Neural-network predictions for known or invented materials (not first-principles results)

amorphous Ga12Sb11Ge3S74; ML-r2SCAN+D3 (remark: a learned potential made the glass); predicted energy gap excluding band tails 1.5 eV
amorphous Si–Y–Sc–O–N (14.2 at.% Si, 13.1 at.% Y, 12.3 at.% Sc, 48.3 at.% O and 12.1 at.% N); ML-HSE06 (remark: a learned potential made the glass); predicted Eg (with band tails) 4.4 eV
amorphous GeSiTeSe (atomic ratio Ge:Si:Te:Se = 25:18:48:9); ML-HSE06 (remark: a learned potential made the glass); predicted energy gap excluding band tails 1.5 eV
amorphous Si73Ta19Y8 oxide; ML-HSE06 (remark: a learned potential made the glass); predicted Eg (with band tails) 5.3 eV
amorphous GaAsTeSe (atomic ratio Ga:As:Te:Se = 6:30:24:40); ML-HSE06 (remark: a learned potential made the glass); predicted energy gap excluding band tails 1.7 eV
amorphous Al19.7Mg18.3Ga5.7O56.3; ML-HSE06 (remark: a learned potential made the glass); predicted Eg (with band tails) 4.6 eV
amorphous Si21.6Al9.3Ta3.4O65.7; ML-HSE06 (remark: a learned potential made the glass); predicted Eg (with band tails) 5.2 eV
amorphous GaAsTeSe (atomic ratio Ga:As:Te:Se = 6:37:10:47); ML-HSE06 (remark: a learned potential made the glass); predicted energy gap excluding band tails 1.9 eV